# A fitted model's guesses (not first-principles results)

According to ML-r²SCAN with spin–orbit coupling, CaMgCdO2Cl2 (Cm) has a r2SCAN band gap with spin-orbit coupling of 3.5 eV.
At the ML-r²SCAN+rVV10 level, HeMo2O3 (Fd-3m, #227) shows an estimated minimum direct band gap of 1.5 eV.
At the ML-DFT (r2SCAN) level, SrAuGa2 intermetallic (P1, #1) shows an interband part of Im ε(ω) at a photon energy of 1.25 eV of 27.
According to ML-DFT (r2SCAN), Y5Ru4Al4 (P-1) has a resistivity–mean free path product along the best axis of 21 ×10⁻¹⁶ Ω m².
According to ML-r²SCAN+rVV10, the Zr(0001)/TiN(001) interface (remark: this method failed a lab check) has a Young's contact angle of 56 deg.
At the ML-r²SCAN shifted to the HSE06 gap level, calcium magnesium zinc oxide (Ca7MgZn8O16) (Cm, #8) shows an optical birefringence at 589 nm of 0.020.
At the ML-r²SCAN+rVV10 level, Mn5TeCl9 (P-3m1, #164) shows a bulk-to-shear modulus ratio of 2.1.
At the ML-DFT (r2SCAN) level, CdMg2Ge2S5 (I-4m2, #119) shows a C11 of 92 GPa.
At the ML-DFT (r2SCAN) level, Ba2Pt5Si (I4mm) shows an imaginary part of the relative permittivity at 633 nm of 18.
According to ML-DFT (r2SCAN), SrBiO2I (Pnma) has a birefringence of 0.14.
According to ML-DFT (r2SCAN), strontium palladium phosphide (SrPd3P) (P4/nmm, #129) has a reflectivity at 633 nm of 50 %.
According to ML-DFT (r2SCAN), Hf2SnAl intermetallic (I4/mmm, #139) has a bulk resistivity times mean free path along the axis where the product is largest of 17 ×10⁻¹⁶ Ω m².